Estimates for ideal, clean interfaces

crystal & functional & remark & result \\
\hline
CoPt(001) deposited on indium fluoride (10-14) & estimated r²SCAN+rVV10 & this method failed a lab check: work of separation & ideal work of separation (W$_{sep}$) 1.61 J m-2 \\
chromium monoboride (010) deposited on BST50(110) [perovskite (100)] & estimated r²SCAN+rVV10 & this method failed a lab check: work of separation & ideal work of separation (W$_{sep}$) 4.56 J m-2 \\
Fm-3m Rh(110) on P-1 In4Sn3O12(100) & estimated r²SCAN+rVV10 & this method failed a lab check: work of separation & ideal work of separation (W$_{sep}$) 2.03 J m-2 \\
Zr$_{5}$Al$_{3}$C(10-10) deposited on hexagonal molybdenum disulfide (0001) & estimated r²SCAN+rVV10 & this method failed a lab check: work of separation & ideal work of separation (W$_{sep}$) 1.03 J m-2 \\
ScAuSn(100) deposited on barium hydride (001) & estimated r²SCAN+rVV10 & - & ideal work of separation (W$_{sep}$) 1.22 J m-2 \\
P-6m2 TaN(10-10) on P63mc ZnS(10-10) & estimated r²SCAN+rVV10 & this method failed a lab check: work of separation & ideal work of separation (W$_{sep}$) 0.44 J m-2 \\
hafnium dodecaboride (111) deposited on titanium(III) oxide (0001) & estimated r²SCAN+rVV10 & - & ideal work of separation (W$_{sep}$) 3.83 J m-2 \\
LuPd(100) deposited on nickel disilicide (111) & estimated r²SCAN+rVV10 & - & ideal work of separation (W$_{sep}$) 3.36 J m-2 \\
B$_{13}$C$_{2}$(01-12) deposited on Al$_{6}$Ge$_{5}$(10-11) & estimated r²SCAN+rVV10 & this method failed a lab check: work of separation & ideal work of separation (W$_{sep}$) 3 J m-2 \\
Cu$_{3}$VS$_{4}$(100) deposited on dicalcium aluminate (110) & estimated r²SCAN+rVV10 & - & ideal work of separation (W$_{sep}$) 1.09 J m-2 \\
AlGaN$_{2}$(010) [wurtzite (10-10)] deposited on indium monosulfide (101) & estimated r²SCAN+rVV10 & - & ideal work of separation (W$_{sep}$) 1.52 J m-2 \\
lanthanum(001)/PdCoO$_{2}$(01−12) (delafossite type) stack & estimated r²SCAN+rVV10 & this method has passed no lab check, and failed one on pairs that react & separation work 3.14 J m-2 \\
Ho$_{2}$O$_{2}$Se(0001) deposited on gallium arsenate (0001) & estimated r²SCAN+rVV10 & - & ideal work of separation (W$_{sep}$) 1.53 J m-2 \\
SRO(010) deposited on Zr$_{5}$Si$_{3}$(10-10) & estimated r²SCAN+rVV10 & - & ideal work of separation (W$_{sep}$) 4.93 J m-2 \\
C2/c Cu6Sn5(110) on Fm-3m Rh(111) & estimated r²SCAN+rVV10 & - & ideal work of separation (W$_{sep}$) 3.26 J m-2 \\
YbIn(110) deposited on rubidium iodide (100) & estimated r²SCAN+rVV10 & this method failed a lab check: work of separation & ideal work of separation (W$_{sep}$) 0.42 J m-2 \\